Provenance: each value below was estimated by a machine-learned model emulating the named method, and none was calculated or measured. Some random noise has been added.

Result for an overlayer of Ag(111) on Nb2O5(111) (B-type pentoxide structure) with Mg at 1.00 monolayer coverage at the buried interface (remark: not checked against measurements), ML-r2SCAN level, relaxed work of separation (cost per unit area of detaching the film, with the impurity on the more favourable face): 2.12 J/m2.
Question: For a defect pair in Ge with an interstitial Cu atom next to Mg on the Ge sublattice, what is the binding energy (neutral pair relative to its separate neutral parts, positive if bound) in ML-HSE06? Answer: 1.83 eV.
For the pair binding energy of O substituting for Ge in the first coordination shell of a single Co atom replacing Si in SiGe, ordered as zinc blende (the real alloy is random) (remark: all defects neutral), ML-HSE06 yields about 1.63 eV.
The value we adopt for the ML-HSE06 binding energy (neutral pair relative to its separate neutral parts, positive if bound) of Br at a site normally held by Ge next to the H_i defect in SiGe, ordered as zinc blende (the real alloy is random) is 2.0 eV.
We consider Cl at a site normally held by N as a nearest neighbour of one Na atom in an interstitial position in bulk hexagonal BN, for which the ML-HSE06 binding energy (cost of moving the two defects far apart, all species neutral) is 2.14 eV.
The ML-HSE06 prediction for the pair stabilization energy (energy saved by combining two neutral defects into a neutral complex) of Sc2O3 (Ia-3) with a single vanadium atom replacing Sc sitting right next to Mg on the Sc sublattice is 4.91 eV.
Question: For one As atom in place of a host O atom next to P at a site normally held by O in α-Al2O3 (remark: all defects neutral), what is the pairwise binding energy in ML-HSE06? Answer: about 2.2 eV.
The ML-HSE06 prediction for the complex binding energy (sum of the two neutral formation energies minus that of the neutral pair) of the Co interstitial immediately neighbouring a single Cu atom replacing Si in Si is about 1.90 eV.
If you need the segregation energy per atom (most stable interface position minus a position inside the semiconductor) for a single Sc interstitial at the buried interface of Ti2Ga3-covered Si(001) (remark: an idealized interface), ML-r2SCAN gives about -1.96 eV.
Result for a dopant-vacancy complex of composition ZnSe3V in Si (Fd-3m) (remark: all defects neutral), ML-HSE06 level, overall binding energy: 9.9 eV.
For the 1NN complex of a single B interstitial with an interstitial Ag atom in SiGe (F-43m), we find the ML-HSE06 binding energy (drop in energy from two distant neutral defects to one neutral pair) to be about 1.3 eV.
We consider Ag(111)/W-ended tungsten carbide-type WC(0001) with 5.9e14 Cl atoms per square centimetre between film and substrate (remark: not checked against measurements), for which the ML-r2SCAN film-substrate work of separation (including relaxation, with the impurity remaining on the surface where it is more stable) is 0.0 J/m2.
We consider a pair of adjacent defects in Ge comprising the Pt interstitial and a single Bi atom replacing Ge (remark: all defects neutral), for which the ML-HSE06 defect-pair binding energy is 0.2 eV.
